A fitted model's guesses

Q: What does ML-DFT (r2SCAN) give for Nb3Fe3B2W2 (space group C2/m)?
A: The ρ(300 K) is 74 μΩ cm.

Q: What does ML-DFT (r2SCAN) give for Sr2TiNi2 (space group P4/mbm)?
A: The ρ(300 K) is 73 μΩ cm.

Task: estimate the ML-DFT-PBEsol result for Mg3Mn2N4 (space group R-3c).
Answer: ρ(300 K) 98 μΩ cm

Task: estimate the ML-DFT (r2SCAN) result for Sr2MgAlGa11Ru2 (space group F-43m).
Answer: ρ(300 K) 69 μΩ cm

Task: estimate the ML-DFT (r2SCAN) result for ordered Y7Te2.5S2.5Pt (space group R-3m).
Answer: ρ(300 K) 108 μΩ cm

Q: What does ML-DFT (r2SCAN) give for Cs2V3S6 (space group P-62m)?
A: The ρ(300 K) is 158 μΩ cm.

Q: What does ML-DFT-PBEsol give for NiFe5Al6 (space group Cmmm)?
A: The ρ(300 K) is 32 μΩ cm.

Task: estimate the ML-DFT-PBEsol result for V2O (space group P3).
Answer: ρ(300 K) 111 μΩ cm

Q: What does ML-DFT (r2SCAN) give for Ca2Mg7Al5Ga5Ag7 (space group Imm2)?
A: The ρ(300 K) is 16 μΩ cm.

Q: What does ML-DFT (r2SCAN) give for Ta4Mo3Pt (space group Pmmm)?
A: The ρ(300 K) is 17 μΩ cm.

Q: What does ML-DFT (r2SCAN) give for HoRuSc3 (space group Pm-3m)?
A: The ρ(300 K) is 84 μΩ cm.

Task: estimate the ML-DFT-PBEsol result for CaBeIr2H6 (space group Fm-3m).
Answer: ρ(300 K) 11 μΩ cm

Task: estimate the ML-DFT (r2SCAN) result for LaC6 (space group P6/mmm).
Answer: ρ(300 K) 18 μΩ cm

Task: estimate the ML-DFT (r2SCAN) result for Ca4Si8Ag2Ge (space group Fmmm).
Answer: ρ(300 K) 56 μΩ cm

Q: What does ML-DFT (r2SCAN) give for Ag3Pd7Se2 (space group Pmm2)?
A: The ρ(300 K) is 40 μΩ cm.

Task: estimate the ML-DFT-PBEsol result for Ba3Dy4YZn4 (space group P6_3mc).
Answer: ρ(300 K) 160 μΩ cm

Q: What does ML-DFT-PBEsol give for YHfCo4 (space group F-43m)?
A: The ρ(300 K) is 33 μΩ cm.

Task: estimate the ML-DFT (r2SCAN) result for iridium diselenide (space group C2/m).
Answer: ρ(300 K) 55 μΩ cm

Task: estimate the ML-DFT-PBEsol result for MnIr3 (space group I4/mmm).
Answer: ρ(300 K) 21 μΩ cm

Q: What does ML-DFT (r2SCAN) give for PmCdHgTe (space group C2/m)?
A: The ρ(300 K) is 58 μΩ cm.

Q: What does ML-DFT-PBEsol give for Hf3PdPt12 (space group P1)?
A: The ρ(300 K) is 30 μΩ cm.

Task: estimate the ML-DFT (r2SCAN) result for KSc8Ti7N8 (space group R-3m).
Answer: ρ(300 K) 38 μΩ cm

Task: estimate the ML-DFT (r2SCAN) result for YNi2P2 (space group P4/nmm).
Answer: ρ(300 K) 27 μΩ cm

Q: What does ML-DFT (r2SCAN) give for Pa8As3S2O2 (space group P-1)?
A: The ρ(300 K) is 99 μΩ cm.